Compound	Symmetry	Theory	Mean electron mass [electron masses]
MnTiO$_{4}$	P2/c	ML-r2SCAN+U	2.03
YSeF (yttrium fluoroselenide)	Pnma	ML-r2SCAN meta-GGA	1.16
MgZn$_{2}$NiF$_{9}$	Aea2	ML-r2SCAN meta-GGA	6.3
C$_{8}$H$_{6}$N$_{2}$S$_{5}$W	P$\bar{1}$	ML-r2SCAN+rVV10	4.0
InBiO$_{3}$	R$\bar{3}$	ML-r2SCAN+rVV10	0.87
Na$_{4}$P$_{4}$O$_{8}$Cl$_{4}$H$_{4}$·2H$_{2}$O	C2/c	ML-r2SCAN meta-GGA	1.86
CuFe2Sb2(PO4)6	R-3	ML-r2SCAN+U	21.9
La$_{3}$ZnAs$_{9}$F$_{38}$	I$\bar{4}$	ML-r2SCAN meta-GGA	11.9
Sr$_{2}$B$_{2}$S$_{5}$	Pm	ML-r2SCAN+rVV10	1.50
BeZnSn$_{2}$As$_{4}$	P$\bar{1}$	ML-r2SCAN+rVV10	0.142
C$_{15}$H$_{16}$N$_{2}$O	Cc	ML-r2SCAN+rVV10	6.0
TiP$_{2}$O$_{7}$ (titanium pyrophosphate)	P2$_{1}$	ML-r2SCAN meta-GGA	4.3
Ag$_{2}$ZnSiTe$_{2}$O$_{2}$	Fmm2	ML-r2SCAN meta-GGA	0.214
NaVCl$_{6}$	I4$_{1}$/a	ML-r2SCAN meta-GGA	3.2
BiNbReO6	R3	ML-r2SCAN meta-GGA	1.63
SrPb$_{4}$S$_{5}$	Immm	ML-r2SCAN+rVV10	0.250
BaHg(SeO$_{3}$)$_{2}$	P2$_{1}$/c	ML-r2SCAN meta-GGA	1.66
RbLiHfSe$_{3}$	C2/c	ML-r2SCAN+rVV10	0.79
Ra$_{8}$Ac$_{8}$Ag$_{8}$Se$_{3}$S$_{21}$	Cm	ML-r2SCAN+rVV10	0.59
K$_{2}$TlTiBr$_{6}$	P1	ML-r2SCAN+U+rVV10	9.5
Ga$_{4}$Se$_{3}$Ba	P6$_{3}$mc	ML-r2SCAN+rVV10	0.266
Mg9Zr2Cd3O16	Fm-3m	ML-r2SCAN meta-GGA	0.41
LiFe2I4	C2/m	ML-r2SCAN+rVV10	6.8
ZrTa$_{4}$Ni$_{5}$Sn$_{6}$Os$_{2}$	I$\bar{4}$	ML-r2SCAN meta-GGA	0.75
Ni$_{2}$Ti$_{3}$O$_{8}$	C2/m	ML-r2SCAN meta-GGA	2.05
Li$_{2}$Al$_{3}$Cu$_{4}$IO$_{12}$	Cm	ML-r2SCAN meta-GGA	4.2
Ba$_{4}$CoI$_{2}$O$_{12}$	R$\bar{3}$m	ML-r2SCAN+U	0.60
BeNiP4O12	P-1	ML-r2SCAN+U	37
Ba$_{3}$Mg$_{6}$Si$_{4}$Te$_{2}$S$_{15}$	Immm	ML-r2SCAN+rVV10	0.69
MoH$_{22}$C$_{17}$N$_{4}$O$_{5}$	P$\bar{1}$	ML-r2SCAN+rVV10	12.1
Tb$_{4}$O$_{4}$S$_{3}$	Amm2	ML-r2SCAN+rVV10	0.40
CaZn$_{2}$Cr$_{2}$Bi$_{4}$O$_{19}$	R$\bar{3}$	ML-r2SCAN+rVV10	1.00